## film of Nb3Ti on Al2O3, interfacial oxygen 4.5 nm⁻²
ML-r2SCAN meta-GGA results
remark: a learned potential made the glass; this method failed a lab check
effective work function of the metal on the dielectric: 3.98 eV

## NiAs/CdZnTe2 (110) interface
ML-r2SCAN with HSE06 band edges results
remark: this method failed a lab check
n-type barrier height: 0.70 eV

## Ti5Zr5Ge6 [Amm2]
ML-r2SCAN+rVV10 results
shear modulus: 86 GPa

## monolayer MoS2 on NiTe2
ML-r2SCAN+rVV10 results
rigid work of separation: 0.30 J m-2

## amorphous Ge22Te40Se38
an ML model of a learned potential results
dens.: 4.70 g/cm^3

## TaNb2Re3 [P-3m1, #164]
ML-r2SCAN meta-GGA results
formation energy per atom: -0.39 eV atom⁻¹

## Ni3Si on GaAs(001)
ML-r2SCAN meta-GGA results
interface energy per unit area: 1.31 J m-2

## a-Ge22S33Te34Se11
ML-r2SCAN+rVV10 results
remark: a learned potential made the glass
Young modulus: 16.8 GPa

## amorphous Fe37N35Mg28 oxynitride with 39% N
ML-r2SCAN+rVV10 results
remark: a learned potential made the glass
dens.: 3.78 g/cm^3

## film of Cr3Ti on Al2O3
ML-r2SCAN meta-GGA results
remark: a learned potential made the glass
unrelaxed work of adhesion: 3.02 J m-2

## a-Zr0.59Ba0.41O0.762N0.552
ML-r2SCAN meta-GGA results
remark: a learned potential made the glass
low-frequency dielectric constant: 20.1

## HfReB2 [Amm2, #38]
ML-r2SCAN, quasi-harmonic to first order results
mean linear thermal expansion coefficient at room temperature from r2SCAN: 5.4 ×10⁻⁶ K⁻¹